Estimates, from a fitted model

# ML-estimated a-axis length [Å]; ML-estimated volume per atom [Å³]; ML-estimated thermal conductivity [W/(m K)]; ML-estimated Debye temperature [K]; ML-estimated highest optical mode frequency [cm⁻¹]
Fe₁₁Rh₂ (I4̄3m, #217) = 6.00 12.48 34 390 320
Sc0.93Al0.07N (Fm-3m) = 4.79 11.16 12 840 530
YCuI (P6̄2m, #189) = 5.35 26.9 4.6 190 210
Eu₂.₉₈Ba₀.₀₂Ag₂Sn₂S₈ (I4̄3d, #220) = 10.3 23.9 0.8 220 320
Nb₂P₀.₃₅As₀.₆₅C (P6₃/mmc, #194) = 3.30 13.83 28 540 620
Sr₁.₄₂Ca₀.₅₈ZnWO₆ (I4/m, #87) = 5.78 12.37 2.1 380 850
Ba1.12Y0.32F1.88 (Fm-3m) = 7.8 22.4 3.3 240 330
LuTl₈Fe₄ (I4/mmm, #139) = 8.2 20.8 5.9 170 190
Ca₂TiMnO₆ (Fm3̄m, #225) = 6.7 10.76 3.5 630 800
CsCaCrF₆ (P3̄1c, #163) = 7.4 16.68 1.5 300 570
Sr3GaTe2 (P63/mmc) = 6.7 34.7 1.1 210 170
NdRuNO (P4/nmm, #129) = 3.67 13.76 10 380 720
LaPtAs (I4₁md, #109) = 4.32 22.3 2.7 240 200
K₂BiF₆ (Fm3̄m, #225) = 7.3 16.88 1.2 210 480
LaCoP2 (P4/nmm) = 3.97 18.61 10 400 370
YRu (Pm3̄m, #221) = 3.36 19.54 72 290 200
TaTiNbO₃ (Fm3̄m, #225) = 5.22 11.78 11 470 600
Zr₀.₉₅Ta₀.₀₅C₀.₉₉ (Fm3̄m, #225) = 5.09 13.16 31 690 500
Y0.85Ho0.15Mn2.64Ge16.14In3.22 (Fd-3m) = 9.4 19.24 8 300 270
AlCuSnHgTe4 (I-4) = 6.24 30.4 1.0 190 310
Ca₃TbPO₇ (P6₃mc, #186) = 8.8 13.48 1.7 480 990
LiScCl₄ (I4₁/a, #88) = 6.8 23.0 1.8 250 370
Cs2Mn3CuO8 (Fd-3m) = 9.7 14.84 1.9 310 720
Sr4OF6 (P63mc) = 7.8 16.21 2.4 360 430
SmCuSb₂ (P4/nmm, #129) = 4.29 23.0 19 220 180
AgGaSe₁.₉Te₀.₁ (I4̄2d, #122) = 5.98 24.6 0.78 200 250
Mn₃Pt₀.₆₁Fe₀.₃₉P (P2₁3, #198) = 6.7 13.22 3.6 370 410
TmP (Fm3̄m, #225) = 5.59 21.8 10 340 240
Li₄NF (R3̄m, #166) = 3.56 9.86 4.2 720 660
AlGaBi₂ (I4̄2d, #122) = 6.4 31.6 8 200 300
BCuSn (P6/mmm, #191) = 4.07 14.11 37 340 560
CsNdF₄ (Fm3̄m, #225) = 7.0 19.04 1.8 240 380